Estimates, from a fitted model

For each compound: ML-estimated highest optical phonon frequency [cm⁻¹]; ML-estimated bulk modulus [GPa]
vanadium gallium oxide (VGaO4) 990 111
cesium potassium molybdenum oxide (CsKMoO4) 908 24.7
InAs0.87Sb0.13 221 58
sodium titanium oxide (Na2Ti2O5) 839 85
barium tungsten sulfide (BaWS4) 489 28.6
tantalum selenide (Ta2Se5) 275 42.9
Ca2YSbO6 726 148
Al4BeZnO8 882 222
niobium copper oxide (Nb4CuO10) 862 194
Zr1.0104Hf0.0097Si0.9709P0.0062Ta0.0011O4 1006 232
zinc magnesium telluride (Zn0.93Mg0.07Te) 247 49.4
K2ZnSn0.7Ge0.3O4 729 64
HBiOBr2 1696 25.1
Y2Pt2O5 651 183
Ce-In-Ru compound CeIn12Ru4 240 90
Te0.2Se0.8 228 17.2
Pr3In5O12 (Ia-3d) 657 152
aluminum nitride (Al4N) 564 98
Ba0.5Sr0.5CO3 (Pnma) 1540 55
Li2Zn(WO4)2 906 97
YBBr 789 43.6
sodium gold silicide (NaAuSi2) 465 62
Ba0.6Fe17N3.1Y1.4 507 143
CeGe2Pt 233 111